Machine-learning estimates, not calculations

Formula  Functional  Remark  Work of separation W_sep [J/m^2]
tetragonal CuAu(001)/orthorhombic bismuth indate (100)  surrogate r²SCAN+rVV10  this method failed a lab check: work of separation  1.73